crystal, symmetry, case, method, remark, acceptor ionization energy (0/-1) [eV]
InGa3S5, C2, Ga vacancy, ML-HSE06, further charges may be stable, 0.73
Al2SiO5, P-1, As atom occupying a Si lattice site, ML-HSE06, further charges may be stable, 4.94
CdSnSbP, I212121, C on Sb's site, ML-HSE06, further charges may be stable, 0.02
CoGeTe, Pbca, N atom occupying a Te lattice site, ML-r2SCAN with HSE06 band edges, further charges may be stable, 0.34
thorium oxyselenide (ThOSe), P4/nmm, N atom occupying an O lattice site, ML-HSE06, further charges may be stable, 0.00
Ba2SeS, R-3m, Si atom occupying a S lattice site, ML-HSE06, further charges may be stable, 2.10
Al5C3S4N5, I-42m, interstitial N, ML-r2SCAN with HSE06 band edges, further charges may be stable, 1.47
Y3AlO6, Cmc2_1, Mg atom occupying an Al lattice site, ML-DD-RSH-CAM, further charges may be stable, 1.95
Sr2La2(B2O5)(BO3)2, C2/c, Fe on Sr's site, ML-r2SCAN with HSE06 band edges, further charges may be stable, 4.57
HgAl2S4, Fd-3m, Mo on Al's site, ML-r2SCAN with HSE06 band edges, further charges may be stable, 2.28
Cs2UO2(P2O7), Pmmn, H at an interstitial site, ML-DD-RSH-CAM, further charges may be stable, 6.24
aluminum nitride (AlN), P6_3mc, vanadium atom occupying an Al lattice site, ML-HSE06, further charges may be stable, 4.49